{"formula": "(BaF2)(IF5)", "sg": "I4/m", "xc": "ML-r2SCAN with spin–orbit coupling", "valence spin splitting [meV]": 0.00}